Compound, Method, Density (d) [g/cm^3]
amorphous As70Sc30 oxynitride with 28% N, an ML model of a learned potential, 4.11
a-Si0.79Y0.13Ta0.08O1.666N0.206, an ML model of a learned potential, 3.12
amorphous Si28S72, an ML model of a learned potential, 1.79
amorphous As18Ga12Ge8Se45S17, an ML model of a learned potential, 4.03
amorphous As95Ti5 oxynitride with 6% N, an ML model of a learned potential, 3.63
a-Si0.89Y0.11O1.228N0.478, an ML model of a learned potential, 2.83
amorphous Y50As46Al4 oxynitride with 30% N, an ML model of a learned potential, 4.79
a-Si0.77Y0.23O0.942N0.628, an ML model of a learned potential, 3.32